Machine-learning estimates

| Formula | Space group | Method | Refractive index n (λ = 589 nm) |
|---|---|---|---|
| Pb2(CO3)Br2 | P4/mbm | ML-r2SCAN shifted to the HSE06 gap + spin-orbit coupling | 2.3 |
| C14H10N2NiSi4S4 | P-1 | ML-r2SCAN+rVV10 shifted to the HSE06 gap | 2.1 |
| GdMnO3 | P63/mmc | ML-r2SCAN+U shifted to the HSE06 gap | 2.3 |
| TiCoKTe3 | P21/m | ML-r2SCAN shifted to the HSE06 gap | 3.2 |
| ferroelectric colemanite (CaB3O4(OH)3·H2O) | - | ML-r2SCAN shifted to the HSE06 gap | 1.6 |
| Hf4Ti2Ga6O21 | P1 | ML-r2SCAN shifted to the HSE06 gap | 2.1 |
| MoLuN3 | C2/c | ML-r2SCAN shifted to the HSE06 gap | 2.9 |
| GaScSr2Se5 | Cmc21 | ML-r2SCAN+rVV10 shifted to the HSE06 gap | 2.7 |
| PaLiK2S4 | R-3 | ML-r2SCAN shifted to the HSE06 gap | 2.3 |
| Sr2GeO2S2 | C2/m | ML-r2SCAN shifted to the HSE06 gap | 2.1 |
| InTlCs2O3 | C2/m | ML-r2SCAN+rVV10 shifted to the HSE06 gap | 2.1 |
| In13SbSe19S3 | Imma | ML-r2SCAN shifted to the HSE06 gap | 3.1 |